Estimated by a model fitted to DFT

Calculations on Fm-3m lanthanum monotelluride (100) on a Pm-3m Ca3PN(110) substrate with ML-estimated r2SCAN+rVV10 (remark: this method failed a lab check: work of separation) yield a work of separation of 0.53 J/m².